Estimated by a model fitted to DFT

surrogate r²SCAN+rVV10 run on Bi₂O₂Se(103) [I4/mmm] with a NbP(101) [I4₁md] overlayer (remark: this method failed a lab check: work of separation) finished: work of separation = 1.72 J/m^2